Machine-learning estimates, not calculations

cubic diamond (carbon), substitutional beryllium atom paired with nitrogen in an interstitial position by surrogate HSE06 => binding energy (neutral defects, energy released on pairing) 4.82 eV
wurtzite aluminum nitride, nickel-on-aluminum substitution paired with iron in an interstitial position by surrogate HSE06 => binding energy (Ni_Al^{0} + Fe_i^{2+} -> (Ni_Al-Fe_i)^{2+}, energy released on pairing) 1.29 eV
4H-silicon carbide, bromine-on-carbon substitution paired with a lithium-on-silicon substitution by ML-HSE06 => binding energy (Br_C^{+} + Li_Si^{3-} -> (Br_C-Li_Si)^{2-}, energy released on pairing) 3.42 eV
cassiterite (stannic oxide), beryllium-on-tin substitution paired with an antimony-on-tin substitution by ML-estimated HSE06 => binding energy (Be_Sn^{0} + Sb_Sn^{+} -> (Be_Sn-Sb_Sn)^{+}, energy released on pairing) 0.32 eV
α-quartz SiO2 in P3221, Ga on Si's site next to Sn on Si's site by ML-estimated HSE06 => binding energy (neutral defects, energy released on pairing) 0.15 eV
monoclinic zirconium dioxide, hydrogen in an interstitial position paired with vanadium in an interstitial position by surrogate HSE06 => binding energy (neutral defects, energy released on pairing) 2.06 eV
diamond cubic silicon, substitutional selenium atom paired with vanadium in an interstitial position by ML-HSE06 => binding energy (Se_Si^{+} + vanadium_i^{+} -> (Se_Si-vanadium_i)^{2+}, energy released on pairing) 0.45 eV
zincblende gallium(III) arsenide in F-43m, beryllium-on-gallium substitution paired with hydrogen in an interstitial position by surrogate HSE06 => binding energy (Fermi energy at mid-gap, energy released on pairing) 0.74 eV
wurtzite GaN in P63mc, Hf on Ga's site next to a vacancy of Ga by ML-HSE06 => binding energy (Fermi energy at mid-gap, energy released on pairing) 1.26 eV
wurtzite BeO in P63mc, I on O's site next to a vacancy of Be by ML-predicted HSE06 => binding energy (neutral defects, energy released on pairing) 10.49 eV
β-gallium(III) oxide, aluminum-on-gallium substitution paired with a scandium-on-gallium substitution by ML-estimated HSE06 => binding energy (Al_Ga^{0} + Sc_Ga^{0} -> (Al_Ga-Sc_Ga)^{0}, energy released on pairing) 0.02 eV
monoclinic hafnia, bromine-on-oxygen substitution paired with a lanthanum-on-hafnium substitution by surrogate HSE06 => binding energy (Br_O^{3+} + La_Hf^{+} -> (Br_O-La_Hf)^{4+}, energy released on pairing) 0.82 eV
IGZO in P2/m, lanthanum-on-zinc substitution paired with an oxygen-site vacancy, long-range-ordered alloy by ML-predicted HSE06 => binding energy (La_Zn^{+} + V_O^{2+} -> (La_Zn-V_O)^{3+}, energy released on pairing) -0.44 eV
hafnium orthosilicate in I4_1/amd, lanthanum-on-hafnium substitution paired with a niobium-on-hafnium substitution by ML-HSE06 => binding energy (La_Hf^{-} + Nb_Hf^{0} -> (La_Hf-Nb_Hf)^{-}, energy released on pairing) 0.09 eV
diamond-cubic Ge in Fd-3m, interstitial Cr next to interstitial Cr by ML-predicted HSE06 => binding energy (Fermi energy at the valence band edge, energy released on pairing) 0.37 eV
ordered Hf0.5Zr0.5O2 in Pc, lanthanum-on-zirconium substitution paired with a hafnium-site vacancy, long-range-ordered alloy by ML-estimated HSE06 => binding energy (neutral defects, energy released on pairing) 1.36 eV